At the ML-r²SCAN+rVV10 level, Zr0.75Si0.21Sr0.04O1.96 glass (remark: a learned potential made the glass) shows a gravimetric density of 4.79 g/cm^3.
According to ML-r²SCAN+rVV10, La4Te5S (space group R-3m) (remark: without LO-TO splitting) has a highest phonon wavenumber at q = 0 (without LO–TO splitting) of 219 cm-1.
At the ML-r²SCAN+rVV10 level, one copper and one sodium atom with their lattice sites swapped in CuNaS2 (space group Cccm) (charge: 0) shows a formation energy of a pair of neighbouring anti-site defects of 1.57 eV.
According to ML-r2SCAN, amorphous Si71La21Mg8 oxide (remark: a learned potential made the glass) has a total dielectric constant (electronic + ionic) of 8.1.
At the ML-r²SCAN and r²SCAN+rVV10 level, SnPb4TeS4 (space group R3m) shows a high-frequency dielectric constant ε_∞ of 18.7.
At the ML-r²SCAN with HSE06's shift level, Ge0.53As0.22S0.25 glass (remark: a learned potential made the glass; this method failed a lab check) shows a predicted Tauc gap of 0.54 eV.
At the ML-r2SCAN level, ZnGa2SiN4 (space group Cmc21) (temperature: 300) shows an isotope-pure κ_ph at T = 300 K, averaged over directions (BTE, r2SCAN) of 86 W/m-K.
According to ML-PBEsol, Y2Ir3GaSi4 (space group P-4m2) has an intrinsic resistivity at 300 K of 35.4 micro-ohm cm.
According to ML-r2SCAN, Ag2BaSi2 (space group Cm) has an intrinsic resistivity at 300 K of 24.3 micro-ohm cm.
At the ML-r²SCAN+rVV10 level, Ge0.26Sb0.07Te0.43Se0.24 glass (remark: a learned potential made the glass) shows a modulus of elasticity of 19.5 GPa.
According to ML-r²SCAN and HSE06, CuMg2SrSe2S2O14 (space group C2/c) has an ε(0) of 7.7.
At the ML-r²SCAN with HSE06 band edges level, a sulfur-on-silicon antisite in CdAg2SiS4 (space group I-4) (remark: further charges may be stable) shows an E(0/-1) - E_VBM of 1.41 eV.
According to ML-r2SCAN, Al0.5Mg0.42La0.08O1.29 glass (remark: a learned potential made the glass) has a predicted band gap (tail states included) of 3.80 eV.
At the ML-r²SCAN+D4 level, the (151) face of CuLuCaSe2S (space group Cmcm) shows a surface energy of 0.66 J m-2.
At the ML-r2SCAN level, the (110) face of MgY (space group Cmcm) shows a WF of 3.21 eV.
At the ML-r2SCAN level, YCaSrSbO6 (space group Pc) shows a m_e* of 0.54 m0.
At the ML-r²SCAN with HSE06 band edges level, Al on Bi's site in BiAlO3 (space group Pnma) (in the growth that favours it most) (remark: further charges may be stable) shows a midgap formation energy of 2.30 eV.
At the ML-r2SCAN level, an isolated Cu impurity in aluminium (Al) (space group Fd-3m) shows an E_sol relative to the pure solute element of -0.16 eV.
According to ML-r2SCAN, one gold and one nickel atom with their lattice sites swapped in AuNi (space group P4/mmm) (charge: 0) has a formation energy of a pair of neighbouring anti-site defects of 0.11 eV.
According to ML-r2SCAN, Nb and Pd on each other's sites in Ti2NbPd9 (space group P4/mmm) (charge: 0) has a formation energy of a pair of neighbouring anti-site defects of 1.12 eV.
According to ML-r²SCAN with HSE06 band edges, Pt2Sn3 on a H-terminated diamond(001) substrate (remark: this method failed a lab check) has a φ_Bn of 4.91 eV.
According to ML-r²SCAN+rVV10 on a learned potential's paths, migration of the strontium vacancy in Bi2Sr4O (space group I4/mmm) (ion charge: 2, path: the easiest) has a migration barrier of 0.88 eV.
According to an ML model of a dielectric-dependent hybrid+SOC, LaAl0.75Lu0.25O3/SrHf0.25Sn0.75O3 on SrTiO3(001) (remark: this method failed a lab check) has a CBO (SrHf0.25Sn0.75O3 relative to LaAl0.75Lu0.25O3) of -1.23 eV.
According to ML-r²SCAN+D4, V2AsPd12Se14S7 (space group P21) has a modulus of rigidity of 21.5 GPa.